Within ML-HSE06 + SOC, the GaAsP (75% P)–In0.3125Al0.5Ga0.1875As heterointerface on a (110) AlP substrate (remark: this method failed a lab check) is found to have a valence band offset ΔE_v (positive if lower in In0.3125Al0.5Ga0.1875As) of -0.43 eV.
Mo–Co–Ni glass (48 at.% Mo, 31 at.% Co and 21 at.% Ni) was studied in ML-r2SCAN (remark: a learned potential made the glass), where its density equals 9.71 g/cm3.
Within ML-r2SCAN with HSE06 band edges, a substitutional N impurity at the O site (N_O) in Bi14Mo5O36 (C2, #5) (in the growth limit that most favours this defect) (remark: further charges may be stable) is found to have a formation energy ΔE_f with the Fermi level at the center of the bandgap of 2.57 eV.
tetragonal Co2B(110) deposited on trigonal BaMg2P2(0001) was studied in ML-r2SCAN+rVV10 with HSE06 band edges (remark: this method failed a lab check), where its n-type barrier height equals 0.32 eV.
amorphous Si-Al-O-N (cation ratio Si:Al = 64:36, N/(N+O) = 0.3) was studied in an ML model of a learned potential, where its density equals 2.69 g/cm3.
C22H32NiO4P2Te4 (P-1, #2) was studied in ML-r2SCAN+rVV10, where its heat of formation equals -0.19 eV atom⁻¹.
Cr in Ta at 650 K was studied in ML-r2SCAN, where its grain-boundary segregation free energy ΔG_seg equals -0.62 eV.
Within ML-r2SCAN, a dilute Cu impurity in body-centered cubic Nb is found to have an impurity solution energy relative to its pure element of 0.46 eV.
Within ML-r2SCAN and r2SCAN+rVV10, Mg3Al6Sb6Te22 (P4_1, #76) is found to have an ε_s of 21.9.
A neutral vacant Te site (Va_Te) in MgMoTeO6 (P-31c, #163) (μ_Te at the Te-rich limit) was studied in ML-r2SCAN, where its defect formation enthalpy ΔH_f equals 3.93 eV.
Within ML-HSE06, a substitutional F impurity at the O site (F_O) in MgCO3 (P2_1/m, #11) (remark: further charges may be stable) is found to have a (+/0) thermodynamic transition level above the valence band edge of 3.85 eV.
Within ML-r2SCAN+U and HSE06, Mg3Mn2O5 (I4/mmm) is found to have an ε_s of 13.5.
Within ML-r2SCAN, W31Co (Fm-3m) is found to have a predicted bandgap of 0.00 eV.
Ti2Mn3Os4O18 (P-31m) was studied in ML-HSE06, where its high-frequency relative permittivity equals 9.2.
Within ML-r2SCAN, CaLa3Sn2 (130) (Ibam, #72) is found to have a WF of 2.92 eV.
KLi4Ac2IrO9 (11-3) (P2_1/c, #14) (from the bulk band edges) was studied in ML-r2SCAN, where its ionisation energy equals 4.63 eV.
Within ML-r2SCAN, the (10-11) surface of HfTa3N2 (P-3m1) is found to have a WF of 3.69 eV.
Within ML-r2SCAN, amorphous YSrTaSnOx (Y:Sr:Ta:Sn = 53:18:17:12) (remark: a learned potential made the glass) is found to have a static dielectric constant of 17.3.
Within ML-B3LYP, Pb4SnS5 (R-3m, #166) (remark: without LO-TO splitting) is found to have a highest optical phonon frequency at Γ of 213 cm⁻¹.
Within ML-r2SCAN+U+rVV10, Mn3Zn2Fe2I8Cl8 (P-1, #2) is found to have an electron band mass of 13.9 m0.
Within ML-r2SCAN, Tl2SeO (Cm) is found to have a shear modulus of 9.8 GPa.
Within ML-r2SCAN+U, a pair of Cu_Co and Co_Cu antisite defects in CuCoF4 (I4/mcm, #140) (charge: 0) is found to have a ΔE for site exchange of a nearby atom pair of 0.62 eV.
Li2PtF6 (111) (P4_2/mnm, #136) was studied in ML-r2SCAN, where its surface energy γ equals 0.54 J/m².
Within ML-r2SCAN, the crystalline TiAlN2/a-ZrO2 interface, with 4.5 interfacial O atoms per nm² (remark: a learned potential made the glass; this method failed a lab check) is found to have an effective work function of 4.65 eV.